# Properties predicted by machine learning for real and hypothetical materials (not first-principles results)

| formula | symmetry | theory | electronic permittivity |
|---|---|---|---|
| In2(TeO3)3 | P63/m | ML-r2SCAN | 3.68 |